# Machine-learning estimates for known or invented materials

With ML-r²SCAN, we obtain for TiNi6Ge [Fm-3m] a bulk modulus K of 216 GPa.
Calculations on a dilute Si solute in Ag [Fm-3m] with ML-r²SCAN yield a solution energy E_sol (elemental solute reference) of 0.9 eV.
Calculations on Lu2CrO6 [I-42m] with ML-r²SCAN yield a r2SCAN electronic dielectric constant of 4.3.
Calculations on K4Ca4Sb4I21Br3 [P-1] with ML-r2SCAN+rVV10 yield a predicted bandgap energy of 2.3 eV.
With ML-r²SCAN, we obtain for a Ca2Bi2O5(001) slab [P21/c] a valence band maximum below the vacuum level of 4.7 eV.
Calculations on TaNb2C2 [R-3m] with ML-r²SCAN yield a predicted bandgap energy of 0.0 eV.
With ML-r²SCAN, we obtain for amorphous Ge16Sb13Te71 (remark: a learned potential made the glass) a static relative permittivity ε_r of 36.
With ML-HSE06 with spin–orbit coupling, we obtain for the In0.5625Al0.375Ga0.0625As/In0.5625Al0.0625Ga0.375As0.5625P0.4375 heterojunction, strained to InP (110) (remark: this method failed a lab check) a valence band lineup (first layer measured from the second layer) of 0.0 eV.
With ML-r2SCAN+rVV10, we obtain for C15H13TeO5 [P-1] a m_e* of 6 m_e.
Calculations on amorphous Al45Sb31La24 oxide with ML-HSE06 (remark: a learned potential made the glass) yield a predicted electronic band gap taking tail states into account of 4.6 eV.
With ML-HSE06, we obtain for AgMgGaTe3 [I-42d] a predicted bandgap energy of 1.7 eV.
With ML-r²SCAN, we obtain for amorphous SiO2/HfO2 with an oxide layer of Ce, at 10.9×10¹⁴ cations/cm² (remark: a learned potential made the glass; this method failed a lab check; the HfO2 is largely crystalline) a threshold-voltage change (ΔV_TH) of -0.49 V.
Calculations on non-crystalline La26B44N30 (2.443 g/cc) with ML-r2SCAN+rVV10 (remark: a learned potential made the glass) yield an E-modulus of 133 GPa.
With ML-r²SCAN, we obtain for the a-SiO2/a-HfO2 interface with Ag–Sc oxide interlayer (cation ratio 75:25) (remark: a learned potential made the glass; this method failed a lab check; the HfO2 is largely crystalline) a threshold-voltage change (ΔV_TH) of -0.85 V.
Calculations on an AuIn2(111) contact to 1L antimonene with ML-r2SCAN+rVV10 yield a rigid work of separation of 0.6 J/m2.
With ML-r²SCAN, we obtain for non-crystalline (La2O3)0.351(SiO2)0.514(TiO2)0.135 (remark: a learned potential made the glass) a predicted electronic band gap taking tail states into account of 3.8 eV.